Predictions of a model fitted to DFT for real and hypothetical materials

Task: estimate the ML-r2SCAN+rVV10 result for amorphous B36H35C20N9 at 1.783 g/cm³ (remark: a learned potential made the glass).
Answer: E<sub>form</sub> -0.08 eV per atom

Q: What does ML-r2SCAN+rVV10 give for glassy HfO<sub>2</sub>-SiO<sub>2</sub>-La<sub>2</sub>O<sub>3</sub> (molar ratio 68.1:23.8:8.1) (remark: a learned potential made the glass)?
A: The E<sub>form</sub> is -3.57 eV per atom.

Task: estimate the ML-r2SCAN+rVV10 result for amorphous Nb64Sr36 oxide (remark: a learned potential made the glass).
Answer: E<sub>form</sub> -3.06 eV per atom

Q: What does ML-r2SCAN+rVV10 give for glassy Se<sub>51</sub>S<sub>22</sub>Ge<sub>21</sub>P<sub>6</sub> (remark: a learned potential made the glass)?
A: The E<sub>form</sub> is -0.14 eV per atom.